Calculated results with some random noise added

With approximate HSE06, we obtain for substitutional Al on the Ti sublattice paired with substitutional N on the O sublattice in anatase TiO2 an energy released by the reaction Al_Ti(-1) + N_O(+2) → Al_Ti–N_O(+1) of 0.41 eV.